Please note that all values here are machine-learned estimates of the indicated method's results, not actual calculations or measurements. Some random noise has been added.

We report the ML-estimated DFT-HSE06 binding energy of the complex (neutral defects, energy released on pairing) for the Au-Si pair (AuB–SiN) in hexagonal BN as 5.1 eV.
The ML-estimated DFT-HSE06 value of the binding energy (positive if they attract) (between neutral defects) for the Al-vacancy pair (Al_{i}–V_{Sb}) in GaSb-I is 3.6 eV.
In the ML-estimated DFT-r2SCAN description of Sn(100) bonded to MoN(0001) (δ-MoN structure) with O impurities at 7.0e14 cm⁻² in between (remark: not checked against measurements), the interfacial work of separation (both surfaces relaxed, impurity retained by the one that binds it more strongly) is 1.11 J/m^2.
In the ML-estimated DFT-HSE06 description of a W interstitial next to Bi at the Ge position in tetragonal germanium oxide, the E_b (neutral defects, energy cost of separating the pair) is 0.6 eV.
We consider the S interstitial sitting between the VGe₂ (CrSi2 type) film and the Si(001) surface (remark: an idealized interface), for which the ML-estimated DFT-r2SCAN segregation energy (minimum dopant energy over interface sites minus its energy within the semiconductor) is -3.3 eV.
As for the Co-La pair (Coᵢ–La_In) in ZB indium(III) phosphide, the pairing energy (neutral pair from neutral constituents, positive = bound) with ML-estimated DFT-HSE06 comes out at about 1.0 eV.
